## Cu(111) on BP(110) (zinc blende structure)
ML-r2SCAN+rVV10 with HSE06 band edges results
Ec − EF at the interface: 1.29 eV

## interface between Mo (110) and X1 oxyorthosilicate-structured La₂SiO₅ (1̄01)
ML-r2SCAN+rVV10 with HSE06 band edges results
Ec − EF at the interface: 2.23 eV

## interface between Nb (110) and thortveitite-structured Sc₂Si₂O₇ (110)
ML-r2SCAN+rVV10 with HSE06 band edges results
Ec − EF at the interface: 1.55 eV

## interface between Zr (0001) and Ga₂O₃ (010) (β-gallia type)
ML-r2SCAN+rVV10 with HSE06 band edges results
Ec − EF at the interface: 0.42 eV

## interface between NiAl (110) and berlinite-structured AlPO₄ (101̄2)
ML-r2SCAN+rVV10 with HSE06 band edges results
Ec − EF at the interface: 2.82 eV

## interface between CoAl (110) and Mg-terminated cubic perovskite-structured KMgF₃ (001)
ML-r2SCAN+rVV10 with HSE06 band edges results
Ec − EF at the interface: 4.51 eV

## interface between Os (0001) and orthorhombic perovskite-structured YAlO₃ (010)
ML-r2SCAN+rVV10 with HSE06 band edges results
Ec − EF at the interface: 4.08 eV

## Ir(111) on SrO-ended SrTiO3(001) (cubic perovskite structure)
ML-r2SCAN+rVV10 with HSE06 band edges results
Ec − EF at the interface: 1.84 eV

## interface between Ir (001) and Ga₂O₃ (112̄0) (corundum type)
ML-r2SCAN+rVV10 with HSE06 band edges results
Ec − EF at the interface: 1.16 eV

## interface between Tl (0001) and Ga₂O₃ (0001) (corundum type)
ML-r2SCAN+rVV10 with HSE06 band edges results
Ec − EF at the interface: 1.37 eV

## interface between Sn (100) and Zr-terminated orthorhombic perovskite-structured SrZrO₃ (010)
ML-r2SCAN+rVV10 with HSE06 band edges results
Ec − EF at the interface: 1.74 eV

## K(110) on Ti-ended PbTiO3(100) (tetragonal perovskite structure)
ML-r2SCAN+rVV10 with HSE06 band edges results
Ec − EF at the interface: 0.15 eV

## interface between CuPd (110) and X2 oxyorthosilicate-structured Y₂SiO₅ (1̄11)
ML-r2SCAN+rVV10 with HSE06 band edges results
Ec − EF at the interface: 3.42 eV

## interface between Zn (0001) and HfO₂ (001) (baddeleyite type)
ML-r2SCAN+rVV10 with HSE06 band edges results
Ec − EF at the interface: 1.33 eV

## interface between V (110) and wolframite-structured MgWO₄ (010)
ML-r2SCAN+rVV10 with HSE06 band edges results
Ec − EF at the interface: 0.55 eV

## Ca(001) on MgTiO3(10−14) (ilmenite structure)
ML-r2SCAN+rVV10 with HSE06 band edges results
Ec − EF at the interface: 0.58 eV